Estimated by a model fitted to DFT

An interstitial Co atom next to a substitutional S impurity in diamond cubic silicon (Fd-3m, #227) was studied in ML-estimated DFT-HSE06, where its binding energy (Fermi level in the middle of the gap, isolated defects minus complex) equals 0.56 eV. Within ML-DFT-HSE06, an interstitial Cr atom next to a Zr-on-Hf substitution in monoclinic hafnium oxide (P21/c, #14) is found to have a binding energy (Fermi level at the conduction band minimum, isolated defects minus complex) of 0.11 eV. Within ML-predicted DFT-HSE06, a N vacancy next to a Hf-on-Ga substitution in alpha-gallium nitride (remark: shallow levels aren't counted) is found to have a (+1/0) defect level below the bottom of the conduction band of 0.79 eV. Within ML-predicted DFT-HSE06, an interstitial Be atom next to a N-on-O substitution in α-tin monoxide (P4/nmm, #129) is found to have a binding energy ((N_O–Be_i)^• formed from N_O′ + Be_i^••, isolated defects minus complex) of 0.97 eV.